| Crystal | Method | Remark | Electron Schottky barrier [eV] |
|---|---|---|---|
| hexagonal NiAs(10-10)/hexagonal BaNiO3(11-20) contact | ML-r2SCAN+rVV10 with HSE06 band edges | this method failed a lab check | 0.43 |
| hexagonal Nd(0001)/antifluorite K2Te(111) contact | ML-r2SCAN+rVV10 with HSE06 band edges | this method failed a lab check; 4f levels left out | 0.05 |